Surrogate-model predictions

| formula | theory | remark | result |
|---|---|---|---|
| Hf(0001) coating on ReB$_2$(11$\bar{2}$0) | surrogate r2SCAN+rVV10 | this method has passed no lab check, and failed one on pairs that react | ideal work of separation (W$_{sep}$) 5.36 J/m2 |
| I-42d CuGaS2(110) on R-3m RbTmO2(10-14) | surrogate r2SCAN+rVV10 | - | separation work 0.76 J/m2 |
| tetragonal Ni$_3$P(110) with a hexagonal ScB$_2$(10$\bar{1}$1) overlayer | surrogate r2SCAN+rVV10 | - | separation work 3 J/m2 |
| cubic BaO(100) with a tetragonal HfSiS(001) overlayer | surrogate r2SCAN+rVV10 | this method failed a lab check: work of separation | separation work 0.44 J/m2 |
| cubic YB$_{12}$(110) with a cubic ZrW$_2$(110) overlayer | surrogate r2SCAN+rVV10 | - | separation work 6.97 J/m2 |
| I41/amd Sn(110) on C2/m MgV2O6(001) | surrogate r2SCAN+rVV10 | this method failed a lab check: work of separation | separation work 0.39 J/m2 |
| cubic ZnS(100) with a cubic Ag(100) overlayer | surrogate r2SCAN+rVV10 | this method failed a lab check: work of separation | separation work 0.93 J/m2 |
| R-3m B13C2(01-12) on Pnma LaCrO3(100) | surrogate r2SCAN+rVV10 | this method failed a lab check: work of separation | separation work 3.25 J/m2 |
| Ir(111) on MoB(112) (α-MoB structure) | surrogate r2SCAN+rVV10 | this method has passed no lab check, and failed one on pairs that react | ideal work of separation (W$_{sep}$) 4.97 J/m2 |
| I41/amd Sn(110) on C2/m Gd3BiO3(001) | surrogate r2SCAN+rVV10 | this method failed a lab check: work of separation | separation work 0.83 J/m2 |
| tetragonal NbBO$_4$(110) with a cubic TbHg(100) overlayer | surrogate r2SCAN+rVV10 | this method failed a lab check: work of separation | separation work 2.68 J/m2 |
| LiCoO2 (0001) [R-3m] covered by Cr5B3 (112) [I4/mcm] | surrogate r2SCAN+rVV10 | this method failed a lab check: work of separation | separation work 1.15 J/m2 |
| tetragonal NbAs(001) with a cubic ZrC(100) overlayer | surrogate r2SCAN+rVV10 | - | separation work 5.3 J/m2 |
| Im-3m Ta(100) on P213 OsSi(100) | surrogate r2SCAN+rVV10 | this method failed a lab check: work of separation | separation work 5.53 J/m2 |
| cubic LaP(100) with a cubic CdS(100) overlayer | surrogate r2SCAN+rVV10 | - | separation work 1.2 J/m2 |
| P42/mnm MoO2(101) on P3121 BaZnO2(0001) | surrogate r2SCAN+rVV10 | this method failed a lab check: work of separation | separation work 1.66 J/m2 |
| rhombohedral Y$_2$C(0001) with a cubic Mo(111) overlayer | surrogate r2SCAN+rVV10 | - | separation work 2.67 J/m2 |
| cubic Cs$_2$PbCl$_6$(100) with a cubic ZrW$_2$(110) overlayer | surrogate r2SCAN+rVV10 | this method failed a lab check: work of separation | separation work 0.87 J/m2 |
| hexagonal SrAg$_5$(0001) with a cubic ScNi$_2$(111) overlayer | surrogate r2SCAN+rVV10 | - | separation work 2.65 J/m2 |
| orthorhombic RuSb$_2$(110) with a cubic TaC(100) overlayer | surrogate r2SCAN+rVV10 | this method failed a lab check: work of separation | separation work 1.09 J/m2 |
| Pm-3m Ti3AlN(100) on P21/m ZrTe3(001) | surrogate r2SCAN+rVV10 | - | separation work 1.54 J/m2 |
| hexagonal Ru$_2$B$_3$(10$\bar{1}$0) with a tetragonal FeNi(101) overlayer | surrogate r2SCAN+rVV10 | - | separation work 4.68 J/m2 |
| Pm-3m VRh3(111) on P63mc PbI2(0001) [4H polytype] | surrogate r2SCAN+rVV10 | this method failed a lab check: work of separation | separation work 0.72 J/m2 |
| cubic NdN(100) with a cubic InTe(100) overlayer | surrogate r2SCAN+rVV10 | this method failed a lab check: work of separation | separation work 0.92 J/m2 |
| I41/amd MoB(001) on Pm-3m LaSn3(110) | surrogate r2SCAN+rVV10 | - | separation work 2.07 J/m2 |
| cubic LiI(111) with a cubic TiN(100) overlayer | surrogate r2SCAN+rVV10 | this method failed a lab check: work of separation | separation work 0.47 J/m2 |
| Ir(001) coating on Mo$_2$B(101) | surrogate r2SCAN+rVV10 | this method has passed no lab check, and failed one on pairs that react | ideal work of separation (W$_{sep}$) 6.04 J/m2 |
| Ce(111) coating on IrO$_2$(110) | surrogate r2SCAN+rVV10 | this method has passed no lab check, and failed one on pairs that react | ideal work of separation (W$_{sep}$) 5.27 J/m2 |
| hexagonal Zr$_2$InN(10$\bar{1}$0) with a cubic Mo$_3$Si(100) overlayer | surrogate r2SCAN+rVV10 | - | separation work 2.58 J/m2 |
| rhombohedral NaYS$_2$(0001) with a monoclinic Pt$_6$Si$_5$(001) overlayer | surrogate r2SCAN+rVV10 | this method failed a lab check: work of separation | separation work 0.56 J/m2 |
| cubic MgSe(100) with a cubic LaSe(100) overlayer | surrogate r2SCAN+rVV10 | this method failed a lab check: work of separation | separation work 0.7 J/m2 |
| trigonal PtTe$_2$(0001) with a cubic TiRu(100) overlayer | surrogate r2SCAN+rVV10 | - | separation work 2.2 J/m2 |